Estimates, from a fitted model

Each compound, then its ML-estimated bandgap [electron volts]
NiCoTe3O8 = 3.40
LiGe2O3 = 3.61
Ce8B2S15 = 1.99
Mo3Cu2O8 = 0.56
CaIn4S7 (Pmn2_1) = 2.11
RbSb0.25Bi0.75Te2 = 0.38
Ba1.6Sr1.4V2O8 = 3.70
K5Na2O6 = 3.15